## CaLaCuTeSeS (space group P-1)
ML-r²SCAN+rVV10 shifted to the HSE06 gap results
static refractive index n(0): 2.71

## Fr2NaBiBr6 (space group Fm-3m)
ML-r²SCAN shifted to the HSE06 gap + spin-orbit coupling results
static refractive index n(0): 1.98

## ZnTa2O6 (space group Pbcn)
ML-r²SCAN+U shifted to the HSE06 gap results
static refractive index n(0): 2.15

## Ca3Ti2V7O14 (space group C2)
ML-r²SCAN+U shifted to the HSE06 gap results
static refractive index n(0): 2.35

## ordered Rb0.5Li0.5H (space group R-3m)
ML-r²SCAN shifted to the HSE06 gap results
static refractive index n(0): 1.68

## C10H14NO5As (space group P21)
ML-r²SCAN+rVV10 shifted to the HSE06 gap results
static refractive index n(0): 1.69

## Rb3EuF7 (space group Cm)
ML-r²SCAN shifted to the HSE06 gap results
static refractive index n(0): 1.67

## C17H19GeO3 (space group P21)
ML-r²SCAN+rVV10 shifted to the HSE06 gap results
static refractive index n(0): 1.76

## Sr6HfO8 (space group Fm-3m)
ML-r²SCAN shifted to the HSE06 gap results
static refractive index n(0): 1.79

## V2Sn4O11 (space group P-1)
ML-r²SCAN+U shifted to the HSE06 gap results
static refractive index n(0): 2.07

## Cr4S3O9 (space group P21/m)
ML-r²SCAN shifted to the HSE06 gap results
static refractive index n(0): 2.03

## Sr2OSe (space group P4/nmm)
ML-r²SCAN+rVV10 shifted to the HSE06 gap results
static refractive index n(0): 2.06

## Rb4AgAuSb2 (space group C2/m)
ML-r²SCAN+rVV10 shifted to the HSE06 gap results
static refractive index n(0): 2.64

## Ca2Pt3O8 (space group R-3m)
ML-r²SCAN shifted to the HSE06 gap results
static refractive index n(0): 2.22

## Y6MnGe2Se14 (space group P42nm)
ML-r²SCAN shifted to the HSE06 gap results
static refractive index n(0): 2.80

## AlIrSe3 (space group Pnma)
ML-r²SCAN shifted to the HSE06 gap results
static refractive index n(0): 2.82

## C4H10Br2FeO2 (space group C2/c)
ML-r²SCAN+rVV10 shifted to the HSE06 gap results
static refractive index n(0): 1.67

## BrTaN2 (space group R-3m)
ML-r²SCAN shifted to the HSE06 gap results
static refractive index n(0): 2.72

## K3Pd3NpS8 (space group C2)
ML-r²SCAN shifted to the HSE06 gap results
static refractive index n(0): 2.66

## Sr6PoO8 (space group Fm-3m)
ML-r²SCAN shifted to the HSE06 gap results
static refractive index n(0): 1.93

## TaIBrCl2 (space group Immm)
ML-r²SCAN+rVV10 shifted to the HSE06 gap results
static refractive index n(0): 2.31

## Ag4TiO4 (space group I-42m)
ML-r²SCAN+rVV10 shifted to the HSE06 gap results
static refractive index n(0): 2.29

## NaLiZnGa2Te5 (space group P212121)
ML-r²SCAN+rVV10 shifted to the HSE06 gap results
static refractive index n(0): 2.68

## CsNbBr4 (space group P2/c)
ML-r²SCAN+U shifted to the HSE06 gap results
static refractive index n(0): 2.12

## Cs9Rb6Sc5P10 (space group C2/m)
ML-r²SCAN+rVV10 shifted to the HSE06 gap results
static refractive index n(0): 2.36

## BiNbO4 (space group C2)
ML-r²SCAN shifted to the HSE06 gap results
static refractive index n(0): 2.25

## MnSeO3 (space group P-1)
ML-r²SCAN shifted to the HSE06 gap results
static refractive index n(0): 1.88

## Ba2LaMoO6 (space group P21/c)
ML-r²SCAN+U shifted to the HSE06 gap results
static refractive index n(0): 2.21

## Cs2AgScI6 (space group P-3m1)
ML-r²SCAN+rVV10 shifted to the HSE06 gap results
static refractive index n(0): 2.03

## KNpS2Cl (space group P21/m)
ML-r²SCAN+rVV10 shifted to the HSE06 gap results
static refractive index n(0): 2.06

## C6H22Cl4As2Sn (space group P-1)
ML-r²SCAN+rVV10 shifted to the HSE06 gap results
static refractive index n(0): 1.78

## C26H36N2O2 (space group P-1)
ML-r²SCAN+rVV10 shifted to the HSE06 gap results
static refractive index n(0): 1.72